Machine-learning estimates for possibly hypothetical materials (not simulated directly).

triclinic La₄Te₆W₄S₉ (No. 1) by ML-r²SCAN+rVV10 → maximum phonon frequency 410 1/cm
orthorhombic TaRh₂Fe₄ (No. 71) by ML-DFT-r2SCAN → magnetic polarization J 1.495 T
tetragonal Sr₈VTa₃O₁₆ (No. 121) by ML-DFT-r2SCAN → cohesive energy 6.31 eV atom⁻¹
monoclinic ordered CaHf₀.₅Zr₀.₅S₃ (No. 14) by ML-DFT-r2SCAN → predicted band-gap deformation potential dE_g/d ln V 1.22 eV
orthorhombic Cu₃TaSe₂Te₂ (No. 35) by ML-DFT-HSE06 → predicted SOC-corrected band gap 1.83 eV
Cs2KGaO3 (C2/m) by ML-DFT-HSE06 → predicted minimum vertical gap between the valence and conduction bands 4.33 eV
orthorhombic Cs₂TiO₃ (No. 64) by ML-DFT-r2SCAN → highest longitudinal-optic (LO) polar mode frequency 857 1/cm
tetragonal CsFr₄Se₃ (No. 123) by ML-DFT-r2SCAN → elastic modulus c33 28 GPa
monoclinic Ca₄Ni₂Cu₅ (No. 10) by ML-DFT-r2SCAN → average volume per atom 19.2 Å^3/atom
orthorhombic Co₃Si₂NiIr₂ (No. 44) by ML-DFT-r2SCAN → lowest plasmon energy ħω_pl 21.9 eV
orthorhombic Ta₂Mg₃Te₈(010) slab (No. 55) by ML-DFT-r2SCAN → isotropic surface stress f (tensile positive) 0.10 N/m
tetragonal ordered Cs₁.₅Na₀.₁₂₅Li₀.₃₇₅CdBr₄ (No. 84) by ML-r²SCAN+U+rVV10 shifted to the HSE06 gap → real part of the refractive index for E ∥ c at 589 nm 1.88
monoclinic B₃Cr₂HfO₉ (No. 5) by ML-r²SCAN+U and HSE06 → highest longitudinal-optic (LO) polar mode frequency 1480 1/cm
Hf2Co2Ni2SnGe (P4/mmm) by ML-DFT-r2SCAN → daylight transmittance of a 10 nm film 26.6 %
Mg5Ga2Sn2 (Cmce) by ML-DFT-r2SCAN → ε″ (interband, 1 eV) 63
orthorhombic Ca₂MgBiAs (No. 36) by ML-r²SCAN and r²SCAN+rVV10 → electronic zero-frequency reflectivity R(0) 0.261
triclinic WO₃ (No. 2), Sb_{W}, in the growth that favours it most by ML-r²SCAN with HSE06 band edges (remark: further charges may be stable) → E_f(q = 0, EF = E_VBM) 1.64 eV
tetragonal Y₄Ta₁₅Ga₅Pd₄ (No. 139) by ML-DFT-r2SCAN → ε″ (interband, 2 eV) 22.1
Sc5TiAl4 (P4/mmm) by ML-DFT-r2SCAN → ρλ 27.2 ×10⁻¹⁶ Ω m²
monoclinic Zn₂Pt₃O₈ (No. 12) by ML-r²SCAN shifted to the HSE06 gap → real part of the complex refractive index at 589 nm 2.54
Hf2Fe2In (P4/mbm) by ML-DFT-r2SCAN → Poisson ratio 0.295
BiYSe2 (R-3m) by ML-r²SCAN+rVV10 → A^U 6.8
orthorhombic CaPt₂Sb (No. 62) by ML-DFT-r2SCAN → spectral reflectance R(λ) at 550 nm 49.1 %
Ir4Pd (I4/m) by ML-DFT-r2SCAN → elastic modulus c11 530 GPa